Properties predicted by machine learning for known or invented materials (not simulated directly).

Calculations on the (100) surface of As2OSe2 (space group C2/m) with ML-r2SCAN+D4 yield an IP of 5.42 eV.
With ML-DFT-r2SCAN, we obtain for the (11-20) surface of rhombohedral Sc3CsO5 (space group R32, rhombohedral) an IP of 4.38 eV.
With ML-DFT-r2SCAN, we obtain for the (101) surface of Lu2Sn2Pb3O10 (space group C2/m) an IP of 5.36 eV.
Calculations on the (0001) surface of K2RbAg3Sb2 (space group R-3m) with ML-r2SCAN+rVV10 yield an IP of 2.77 eV.
Calculations on the (110) surface of cubic Al2Cd3Ge3S12 (space group Ia-3d, cubic) with ML-r2SCAN+rVV10 yield an IP of 5.91 eV.
With ML-DFT-r2SCAN, we obtain for the (011) surface of orthorhombic Tb2TeSe2 (space group Immm, orthorhombic) (remark: 4f levels left out) an IP of 5.85 eV.
Calculations on the (010) surface of monoclinic Cu3Ge2Ta2O12 (space group C2/m, monoclinic) with ML-r2SCAN+U yield an IP of 6.69 eV.
With ML-r2SCAN+rVV10, we obtain for the (100) surface of Pb2ZrO4 (space group P42/mbc) an IP of 4.98 eV.
Calculations on the (100) surface of orthorhombic MgNaK2Br5 (space group Cmc2_1, orthorhombic) with ML-r2SCAN+rVV10 yield an IP of 6.51 eV.
With ML-r2SCAN+U+rVV10, we obtain for the (0001) surface of Zn2NiO3 (space group P-3m1) an IP of 5.21 eV.
With ML-DFT-r2SCAN, we obtain for the (105) surface of tetragonal AlNdCaO4 (space group I4mm, tetragonal) (remark: 4f levels left out) an IP of 5.54 eV.
With ML-DFT-r2SCAN, we obtain for the (112) surface of tetragonal LaBa2NaF8 (space group I-4m2, tetragonal) an IP of 7.92 eV.
With ML-DFT-r2SCAN, we obtain for the (10-1) surface of monoclinic PaMg2N3 (space group C2/m, monoclinic) an IP of 3.75 eV.
Calculations on the (001) surface of orthorhombic MoScMgO4 (space group Imma, orthorhombic) with ML-r2SCAN+rVV10 yield an IP of 3.95 eV.
With ML-r2SCAN+rVV10, we obtain for the (211) surface of tetragonal PtBeCu2O4 (space group I4cm, tetragonal) an IP of 5.43 eV.
Calculations on the (10-1) surface of monoclinic Y2GeO5 (space group C2/c, monoclinic) with ML-DFT-r2SCAN yield an IP of 7.10 eV.
Calculations on the (110) surface of Na3AuO2 (space group P42/mnm) with ML-DFT-r2SCAN yield an IP of 3.32 eV.
Calculations on the (110) surface of triclinic Ba3GeNb32O56 (space group P1, triclinic) with ML-r2SCAN+D4 yield an IP of 4.05 eV.
With ML-DFT-r2SCAN, we obtain for the (010) surface of triclinic W2Na2O7 (space group P-1, triclinic) an IP of 7.06 eV.
Calculations on the (100) surface of cubic Rb3SbTe3 (space group P2_13, cubic) with ML-r2SCAN+rVV10 yield an IP of 4.18 eV.
With ML-r2SCAN+rVV10, we obtain for the (001) surface of monoclinic CH4NaO7P2Sm (space group P2_1/c, monoclinic) (remark: 4f levels left out) an IP of 6.76 eV.
Calculations on the (11-20) surface of trigonal Ba4MgTe5 (space group P3m1, trigonal) with ML-DFT-r2SCAN yield an IP of 4.50 eV.
Calculations on the (01-1) surface of triclinic ZrBa2Se4 (space group P1, triclinic) with ML-r2SCAN+rVV10 yield an IP of 4.62 eV.
With ML-DFT-r2SCAN, we obtain for the (110) surface of orthorhombic TiBi2O5 (space group Pnma, orthorhombic) an IP of 5.67 eV.